Machine-learning estimates, not calculations

the HfB2 (10-11)/cubic ZrO2 (110) interface was studied in ML-predicted r²SCAN+rVV10 (remark: this method failed a lab check: work of separation), where its ideal work of separation (W_sep) equals 2.07 J m⁻².
I4/m Nb5Se4(110) on P-3m1 Mg3Sb2(10-11) was studied in ML-predicted r²SCAN+rVV10 (remark: this method failed a lab check: work of separation), where its ideal work of separation (W_sep) equals 0.56 J m⁻².